crystal  symmetry  case  theory  defect formation energy E_form of a closely spaced antisite pair [eV]
ordered Ga₀.₈Al₀.₂As  R3m  paired Al-on-Ga and Ga-on-Al antisites, charge: 0  ML-r²SCAN+rVV10  -0.1
Cs₂XeF₆  Cmce  paired Cs-on-Xe and Xe-on-Cs antisites, charge: 0  ML-r²SCAN  1.9
Pb₂UO₂(PO₄)₂  P1̄  paired Pb-on-U and U-on-Pb antisites, charge: 0  ML-r²SCAN  3.6
Rb₃TeO₄F  P4̄3m  paired F-on-Rb and Rb-on-F antisites, charge: 0  ML-r²SCAN  3.5
Y₆IrCu₂  Immm  paired Y-on-Ir and Ir-on-Y antisites, charge: 0  ML-r²SCAN  2.7
In₄Si  P4̄3m  paired Si-on-In and In-on-Si antisites, charge: 0  ML-r²SCAN  0.6
PtO  P42/mmc  Pt and O on each other's sites, charge: 0  ML-r²SCAN  5.1
Ba2Sc2O5  C2/c  Ba and Sc on each other's sites, charge: 0  ML-r²SCAN  2.4
CuNiGe  P4/nmm  paired Cu-on-Ni and Ni-on-Cu antisites, charge: 0  ML-r²SCAN  0.2
Ca₃Si₅  Fdd2  paired Si-on-Ca and Ca-on-Si antisites, charge: 0  ML-r²SCAN  3.0
triniobium aluminide (Nb₃Al)  Pm3̄n  paired Al-on-Nb and Nb-on-Al antisites, charge: 0  ML-r²SCAN  -0.1
La2Pd3ZnSb4  P-4m2  Pd and Sb on each other's sites, charge: 0  ML-r²SCAN  1.4
CsAlAs₂Se₅  P1  paired Al-on-Cs and Cs-on-Al antisites, charge: 0  ML-r²SCAN  2.9
ZnIn₃  Pm3̄m  paired In-on-Zn and Zn-on-In antisites, charge: 0  ML-r²SCAN  0.1
CaSc3Mg2  P-6m2  Sc and Mg on each other's sites, charge: 0  ML-r²SCAN  0.3
AlPd  P4/mmm  paired Al-on-Pd and Pd-on-Al antisites, charge: 0  ML-r²SCAN  1.9